These calculated values have been blurred a little, so none is exact

monoclinic hafnia in P21/c, Mg_Hf–Cu_i by approximate DFT-HSE06 → E_bind (Mg_Hf[0] + Cu_i[2+] -> (Mg_Hf-Cu_i)[2+], energy released on pairing) 0.9 eV